Surrogate-model predictions

monoclinic HfO2 in P21/c, arsenic in place of one hafnium atom next to a Mn_i interstitial; ML-predicted HSE06 (remark: shallow levels aren't counted); transition level above valence band (0/-1): 3.94 eV
rhombohedral perovskite LaAlO3, F occupying one O site immediately neighbouring the W-on-Al substitution; ML-predicted HSE06 (remark: shallow levels aren't counted); thermodynamic charge transition level (+4/+3) from the valence band: 2.7 eV
corundum (Al2O3), extra Mn atom between lattice sites immediately neighbouring P at a site normally held by Al; estimated HSE06 (remark: shallow levels aren't counted); thermodynamic charge transition level (+3/+1) from the valence band: 3.84 eV
wurtzite ZnO, first-neighbour pair formed by the Be_i defect and Nb at a site normally held by Zn; ML-estimated HSE06 (remark: shallow levels aren't counted); +2/+1 level, VBM-referenced: 2.25 eV
silicon, nearest-neighbour pair of a single Ag atom replacing Si and a single C interstitial; ML-estimated HSE06 (remark: shallow levels aren't counted); transition level for 0/-1 relative to the VBM: 0.63 eV
4H-SiC in P63mc, one O atom in an interstitial position paired with N occupying one Si site at nearest-neighbour distance; ML-predicted HSE06 (remark: shallow levels aren't counted); transition level above valence band (+1/-1): 1.74 eV
β-Si3N4, As-on-Si substitution and the P_Si substitutional defect side by side; ML-HSE06 (remark: shallow levels aren't counted); ε(0/-2) referenced to the valence band edge: 4.38 eV
bixbyite In2O3, interstitial Na atom with substitutional N on the O site as its nearest neighbour; surrogate HSE06 (remark: shallow levels aren't counted); +4/+3 level relative to the VBM: 0.82 eV